Surrogate-model predictions

Compound	Space group	System	Functional	Result
CdTe	F-43m	W on the Cd site paired with a Cd vacancy, q = 0, zinc-blende	estimated r2SCAN	migration energy 1.68 eV
Y3Al5O12	Ia-3d	Ta(i) with charge +5, garnet	ML-HSE06	migration enthalpy 1.79 eV
ZrO2	P42/nmc	C migration by the interstitial mechanism, tetragonal, charge -2	ML-estimated HSE06	migration barrier 1.59 eV
Ge	-	interstitial vanadium diffusion, q=0	ML-predicted HSE06	migration barrier 0.96 eV